Machine-learning estimates, not calculations

* P4/mmm NbIr(110) on I4/mmm TiGa3(101): estimated r²SCAN+rVV10 interface separation energy 3.91 J m-2
* Mg₂NF(001) with a vanadium nitride (100) overlayer: estimated r²SCAN+rVV10 (remark: this method failed a lab check: work of separation) interface separation energy 2.37 J m-2
* gallium phosphide (110) with a niobium monoxide (100) overlayer: estimated r²SCAN+rVV10 (remark: this method failed a lab check: work of separation) interface separation energy 2.08 J m-2
* cobalt aluminide (110) deposited on silicon nitride (101̄0) (α-silicon nitride type): estimated r²SCAN+rVV10 (remark: this method failed its lab check) work of interfacial separation per unit area 2.56 J m-2
* Cu3Au(111) on PbF2(110) (fluorite structure): estimated r²SCAN+rVV10 (remark: this method failed a lab check: a work of adhesion's change between two substrates) work of interfacial separation per unit area 0.51 J m-2
* hexagonal niobium nitride (101̄0) with a vanadium nitride (100) overlayer: estimated r²SCAN+rVV10 interface separation energy 3.24 J m-2
* P63/mmc Mg(10-11) on Pm-3m CoGa(110): estimated r²SCAN+rVV10 interface separation energy 2.2 J m-2
* hafnium monosilicide (001) with a TaIr₃(110) overlayer: estimated r²SCAN+rVV10 interface separation energy 4.47 J m-2
* P42/mnm MgF2(100) on P-3m1 BaMg2As2(0001): estimated r²SCAN+rVV10 interface separation energy 0.56 J m-2
* KAs(001) with an YPt₃(100) overlayer: estimated r²SCAN+rVV10 (remark: this method failed a lab check: work of separation) interface separation energy 1.02 J m-2
* I4/mmm VNi3(001) on P4mm BaTiO3(100): estimated r²SCAN+rVV10 (remark: this method failed a lab check: work of separation) interface separation energy 2.67 J m-2
* HfIr₃(110) with a tungsten carbide (101̄0) overlayer: estimated r²SCAN+rVV10 interface separation energy 5.34 J m-2
* InGaP₂(100) [zincblende (110)] with an yttrium dititanate (110) overlayer: estimated r²SCAN+rVV10 interface separation energy 0.63 J m-2
* zinc telluride (100) with a ditungsten boride (001) overlayer: estimated r²SCAN+rVV10 (remark: this method failed a lab check: work of separation) interface separation energy 2.22 J m-2
* YAg(110) with a platinum monogermanide (001) overlayer: estimated r²SCAN+rVV10 interface separation energy 2.6 J m-2
* 4H silicon carbide (112̄0) with an AlInN₂(010) [wurtzite (10-10)] overlayer: estimated r²SCAN+rVV10 interface separation energy 2.63 J m-2